Al2InP3 [Cc], vacant phosphorus site, optimal growth conditions for forming the defect
functional: ML-r2SCAN with HSE06 band edges
remark: further charges may be stable
formation energy with the Fermi level at midgap: 2.65 eV

Cu2NdLa3Ba2O10 [Amm2], vacant barium site, optimal growth conditions for forming the defect
functional: ML-r2SCAN with HSE06 band edges
remark: further charges may be stable
formation energy with the Fermi level at midgap: 1.01 eV

In2Ca3Si3O12 garnet, aluminum incorporated on the silicon sublattice, optimal growth conditions for forming the defect
functional: ML-r2SCAN with HSE06 band edges
remark: further charges may be stable
formation energy with the Fermi level at midgap: 0.24 eV

normal spinel magnesium indium sulfide, hydrogen interstitial, optimal growth conditions for forming the defect
functional: ML-r2SCAN with HSE06 band edges
remark: further charges may be stable
formation energy with the Fermi level at midgap: 1.15 eV

ordered Ge0.75Si0.25 [P-4m2], hydrogen interstitial
functional: an ML model of the study of a defect (r2SCAN, against HSE06's band edges)
remark: further charges may be stable
defect formation enthalpy at mid-gap E_F under the growth conditions most favourable to the defect: 2.12 eV

CdSb2S4 [Pnma], hydrogen interstitial
functional: an ML model of the study of a defect (r2SCAN, against HSE06's band edges)
remark: further charges may be stable
defect formation enthalpy at mid-gap E_F under the growth conditions most favourable to the defect: 0.89 eV

Sr2VN3 [C2/c], interstitial H, in the growth that favours it most
functional: ML-r2SCAN with HSE06 band edges
remark: further charges may be stable
formation energy with the Fermi level at midgap: 0.46 eV

ordered GaSb0.125P0.875 [F-43m], vacant phosphorus site, optimal growth conditions for forming the defect
functional: ML-r2SCAN with HSE06 band edges
remark: further charges may be stable
formation energy with the Fermi level at midgap: 2.35 eV